rhombohedral ordered Zn0.5Cd0.5S (#160) was studied in ML-r2SCAN+rVV10 and r2SCAN, where its max. energy harvesting FoM equals 1.04 GPa. tetragonal BeZnSi2As4 (#82) was studied in ML-r2SCAN shifted to the HSE06 gap, where its birefringence (λ = 589 nm) equals 0.029.